Machine-learning estimates for possibly hypothetical materials

[ML-DFT-HSE06] Zn2ZrO4 (C2/m): E_form = -2.35 eV/atom